According to ML-HSE06 on a learned potential's paths, migration of the oxygen vacancy in CdSbO₂Cl in No. 11 (ion charge: -2, path: the easiest) has a migration barrier of 0.6 eV.
At the ML-HSE06 on a learned potential's paths level, migration of the calcium vacancy in Ca₂AcSbO₆ in No. 7 (ion charge: 1, path: the easiest) shows a migration barrier of 1.4 eV.
According to ML-r²SCAN on a learned potential's paths, Co migration by the interstitial mechanism in Co2Te5Mo3 in P1 (path: the easiest) has a migration barrier of 0.8 eV.
According to ML-r²SCAN on a learned potential's paths, migration of the lanthanum vacancy in lanthanum silicide La₂Si₃ in No. 44 (path: the easiest) has a migration barrier of 1.8 eV.
According to ML-r²SCAN+rVV10 on a learned potential's paths, La migration by the interstitial mechanism in La14Y6Te3Pt8S9 in R-3m (path: the easiest) has a migration barrier of 1.5 eV.
According to ML-r²SCAN on a learned potential's paths, O migration by the vacancy mechanism in SrZrO3 in Pm-3m (charge: -2, path: the easiest) has a migration barrier of 0.5 eV.
According to ML-r²SCAN+rVV10 on a learned potential's paths, selenium diffusing interstitially in BeInPSe in No. 160 (path: the easiest) has a migration barrier of 0.5 eV.
At the ML-HSE06 on a learned potential's paths level, migration of the lithium vacancy in lithium tantalum niobium oxide Li₂TaNbO₆ in No. 146 (ion charge: 1, path: the easiest) shows a migration barrier of 1.3 eV.